# Predictions of a model fitted to DFT for known or invented materials (not first-principles results)

When O<sub>7</sub>PaSb<sub>2</sub>Y (Imma) is calculated with ML-r2SCAN, the Debye temperature is 403 K.
When SrMoON2 (C2221) is calculated with ML-r2SCAN, the Debye temperature is 481 K.
When Be<sub>5</sub>Cu (F-43m) is calculated with ML-r2SCAN, the Debye temperature is 945 K.
We ran ML-r2SCAN on AuMgO<sub>4</sub>Sm (P4/nmm) and found that its Debye temperature is 351 K.
We ran ML-r2SCAN on P<sub>4</sub>Pd<sub>2</sub>Rb<sub>3</sub>Zn<sub>2</sub> (P-3m1) and found that its Debye temperature is 261 K.
When BaGeLa<sub>2</sub>O<sub>6</sub> (R-3) is calculated with ML-r2SCAN, the Debye temperature is 348 K.
We ran ML-r2SCAN on LaMgSb<sub>2</sub> (Cmcm) and found that its Debye temperature is 233 K.
When In<sub>2</sub>LaTi (P4/mmm) is calculated with ML-r2SCAN, the Debye temperature is 260 K.
We ran ML-r2SCAN on Au<sub>2</sub>In<sub>3</sub>PtSeY<sub>2</sub> (Amm2) and found that its Debye temperature is 231 K.
When Ba<sub>3</sub>In<sub>4</sub>Pd<sub>4</sub> (I-43m) is calculated with ML-r2SCAN, the Debye temperature is 186 K.
We ran ML-r2SCAN on Hf<sub>4</sub>RuZn (C2/m) and found that its Debye temperature is 295 K.
We ran ML-r2SCAN on Au<sub>3</sub>Mg<sub>4</sub>Pt<sub>2</sub> (C2/m) and found that its Debye temperature is 245 K.